Estimates, from a fitted model

Columns: ML-estimated C44 [GPa]; ML-estimated formation enthalpy [eV/atom]
Cu3Fe | 79, 0.08
RbTb3Br10 | 7.8, -2.17
TaRbS3 | 14.3, -1.28
SnH8O2Cl6 | 4.56, -0.90
Ni0.2Nb0.8 | 48.6, -0.09
Hf0.99S0.01V2 | 26.3, -0.08
InV2Zr | 72, -0.18
Mg6Zr2Mn2Si7 | 70, -0.39